Machine-learning estimates, not calculations

Task: estimate the ML-estimated DFT-HSE06 result for In on B's site next to Si on As's site in cubic BAs in F-43m.
Answer: binding energy of the complex for (In$_{B}$-Si$_{As}$)$^{0}$ formed from In$_{B}^{0}$ + Si$_{As}^{1-}$ + h⁺ (positive means attraction) 0.2 eV